Machine-learning estimates, not calculations

At the ML-estimated r2SCAN+rVV10 level, Fd-3m LiZn(111) on Fm-3m CaF2(111) (remark: this method failed a lab check: work of separation) shows a W_sep of 0.62 J/m2. At the ML-estimated r2SCAN+rVV10 level, a film of hexagonal Ru2B3(10-10) on rock-salt ThSe(100) shows a W_sep of 2.79 J/m2. At the ML-estimated r2SCAN+rVV10 level, a film of orthorhombic YGe(010) on hexagonal Nb2GaC(0001) shows a W_sep of 3.65 J/m2. According to ML-estimated r2SCAN+rVV10, a film of MoSi2-type TaNi2(110) on hexagonal YGa2(10-11) has a W_sep of 3.14 J/m2. At the ML-estimated r2SCAN+rVV10 level, I41/amd Zr9S2(001) on Pm-3m Sc3InN(100) shows a W_sep of 2.76 J/m2. According to ML-estimated r2SCAN+rVV10, a film of hexagonal ZrNi3(0001) on cubic ErSb(100) has a W_sep of 2.25 J/m2. At the ML-estimated r2SCAN+rVV10 level, P-6m2 WN(10-10) on Cmc21 K2S3(010) (remark: this method failed a lab check: work of separation) shows a W_sep of 0.62 J/m2. According to ML-estimated r2SCAN+rVV10, a film of cubic LaCd(110) on bcc Na(110) has a W_sep of 0.79 J/m2. According to ML-estimated r2SCAN+rVV10, a film of hexagonal PtSb(10-11) on cubic RbBr(100) (remark: this method failed a lab check: work of separation) has a W_sep of 0.41 J/m2. According to ML-estimated r2SCAN+rVV10, the Sn(100)–C54-type TiSi2(111) interface (remark: this method has passed no lab check, and failed one on pairs that react) has a W_sep of 1.11 J/m2. According to ML-estimated r2SCAN+rVV10, P6/mmm YSi2(11-20) on P63/m Nb3Se4(10-10) has a W_sep of 1.28 J/m2. At the ML-estimated r2SCAN+rVV10 level, I4/mcm Mo2B(001) on I4/m Hf5Te4(110) shows a W_sep of 2.25 J/m2.